| crystal | space group | case | method | remark | E<sub>form</sub> (mid-gap Fermi level, growth conditions favoring the defect) [eV] |
|---|---|---|---|---|---|
| Sm3Cu3Sb4 | I-43d | interstitial C | an ML model of the study of a defect (r2SCAN, against HSE06's band edges) | further charges may be stable | 4.13 |